Estimated by a model fitted to DFT

Within surrogate hybrid DFT (HSE06), the Ta_Hf-Mn_i associate in monoclinic HfO2 (space group P21/c) (remark: shallow levels aren't counted) is found to have a (2+/+) double donor level above the valence band of 3.18 eV.

Within surrogate hybrid DFT (HSE06), the C_Si-Ru_C associate in 4H-SiC (space group P63mc) (remark: shallow levels aren't counted) is found to have a (3+/2+) triple donor level above the valence band of 0.57 eV.

Within estimated hybrid DFT (HSE06), Zn on Si's site next to interstitial N in diamond cubic Si (space group Fd-3m) is found to have an E_b (positive if bound) for Zn_Si (q = 0) + N_i (q = +1) → (Zn_Si–N_i) (q = +1) of 1.51 eV.

The C_Ga-Mn_Ga associate in beta-Ga2O3 (space group C2/m) was studied in estimated hybrid DFT (HSE06) (remark: shallow levels aren't counted), where its (2+/+) double donor level above the valence band equals 1.49 eV.